ML-r2SCAN meta-GGA predicts that orthorhombic tin gallium antimonide Sn₅Ga₂Sb₂ in Cmce has a bulk modulus of 47.3 GPa.
ML-r2SCAN meta-GGA gives the tetragonal Sr-Y-Hf-Pd compound Sr₆Y₂HfPd₃ (001) surface in P4mm a work function of 2.69 eV.
ML-r2SCAN+rVV10 with HSE06 band edges gives thortveitite-type indium disilicate (010) covered by α-Al (110) (remark: this method failed a lab check) an electron barrier of 0.40 eV.
ML-HSE06 hybrid DFT predicts that the monoclinic radium lutetium fluoride RaLu₂F₈ (11-2) surface in C2/m (from the bulk band edges) has an ionization energy of 9.85 eV.
ML-r2SCAN+rVV10 predicts that orthorhombic GeMnAsO₅ in Pna2₁ has an energy of formation of -1.70 eV/atom.
ML-r2SCAN with HSE06's shift predicts that amorphous Te71Al23Mo6 oxide (remark: a learned potential made the glass; this method failed a lab check) has an estimated Tauc gap of 3.66 eV.
ML-r2SCAN+rVV10 with HSE06 band edges gives cubic rubidium auride (110) on top of kesterite Cu₂ZnGeTe₄ (001) a valence offset (film less substrate) of 0.10 eV.
ML-r2SCAN meta-GGA predicts that amorphous Ta86Sc14 oxynitride with 19% N (remark: a learned potential made the glass) has a formation energy of -2.52 eV/atom.
ML-r2SCAN+rVV10 gives an aluminum (111) contact to monolayer molybdenum ditelluride a unrelaxed work of separation of 0.43 J/m².
ML-r2SCAN meta-GGA gives La₀.₄₈Si₀.₃₅Ti₀.₁₇O₁.₇₆ glass (remark: a learned potential made the glass) a formation energy of -3.39 eV/atom.
ML-r2SCAN+rVV10 with HSE06 band edges predicts that cubic rubidium oxide (111) covered by cubic tantalum carbide (100), lattice match 2 (remark: this method failed a lab check) has an electron barrier of 2.12 eV.
ML-r2SCAN meta-GGA gives tetragonal magnesium silver platinum antimonide MgAg₄PtSb in P4/mmm a shear modulus of 25.8 GPa.
ML-RPBE predicts that the (101) surface of BaPr3Cu4 in Pmmm has a work function of 2.49 eV.
ML-r2SCAN meta-GGA gives the dilute limit of Ni doping in hexagonal titanium (Ti) in P6₃/mmc a heat of solution from its element of 0.26 eV.
ML-r2SCAN+rVV10 with HSE06 band edges predicts that a substitutional aluminum impurity at the zinc site (AlZn) in triclinic KLi₃ZnSn₃Se₇ in P1 (remark: further charges may be stable) has a transition level above valence band (0/-1) of 1.63 eV.
ML-r2SCAN meta-GGA predicts that amorphous Si67Ti33 oxynitride with 19% N (remark: a learned potential made the glass) has a formation energy of -2.53 eV/atom.
ML-r2SCAN meta-GGA predicts that rhombohedral ordered ZnTe₀.₇₅S₀.₂₅ in R3m (remark: without LO-TO splitting) has a top optical phonon of 287 cm-1.
ML-r2SCAN meta-GGA predicts that the monoclinic manganese cobalt iridium silicide MnCoIrSi (40-1) surface in C2 has a surface energy of 2.05 J/m2.
ML-r2SCAN+rVV10 with HSE06 band edges gives Ibam Ba2ZnAs2(010) on Pnma BiCuS2(001) a valence offset (film less substrate) of 1.00 eV.
ML-r2SCAN meta-GGA predicts that cubic scandium gallium oxide Sc₃Ga₅O₁₂ in Ia-3d has a hole mass of 4.3 m_e.
ML-r2SCAN meta-GGA predicts that hexagonal rubidium tin thorium oxide Rb₂SnTh₃O₉ in P6₃/m (remark: without LO-TO splitting) has a top optical phonon of 690 cm-1.
ML-r2SCAN meta-GGA predicts that monoclinic Sr-Cu-Sn compound SrCu₂Sn₂ in C2/m has a plasma frequency of 4.98 eV.
ML-DD-r2SCANH with spin-orbit coupling gives orthorhombic rubidium metasilicate (Rb₂SiO₃) in P2₁2₁2₁ an estimated band gap of 7.85 eV.
ML-r2SCAN meta-GGA gives trigonal SrGeWO₆ in P312 a bulk modulus of 110 GPa.
ML-DD-RSH-CAM gives a substitutional iodine impurity at the selenium site (ISe) in monoclinic Ba₂B₄Se₁₃ in P2₁/c (remark: further charges may be stable) a transition level above valence band (+1/0) of 1.13 eV.
ML-r2SCAN meta-GGA predicts that the WIr₃/gallium phosphide (001) interface has an interface energy of 1.28 J/m².
ML-r2SCAN meta-GGA gives the rhombohedral Hf-Rh compound Hf₂Rh₁₇ (10-11) surface in R-3m a work function of 4.66 eV.
ML-r2SCAN+rVV10 gives Ge₀.₁₉Sb₀.₅₅Se₀.₂₆ glass (remark: a learned potential made the glass) a formation energy of 0.02 eV/atom.
ML-r2SCAN meta-GGA predicts that amorphous SiO2/HfO2 with an oxide layer of 75% Pb and 25% Ba (remark: a learned potential made the glass; this method failed a lab check; the HfO2 is largely crystalline) has a threshold shift of -1.106 V.
ML-r2SCAN+rVV10 gives tetragonal strontium silver selenide SrAg₂Se₂ in I4₁/amd (remark: without LO-TO splitting) a top optical phonon of 227 cm-1.
ML-r2SCAN meta-GGA predicts that the dilute limit of Co doping in cubic phosphorus (P) in Fm-3m has a heat of solution from its element of -0.29 eV.
ML-HSE06+SOC predicts that the germanium–Al₀.₃₁₂₅Ga₀.₆₈₇₅As₀.₈₁₂₅P₀.₁₈₇₅ heterointerface, coherently strained to (001)-oriented GaAs (remark: this method failed a lab check) has a hole barrier from the first layer into the second of 0.83 eV.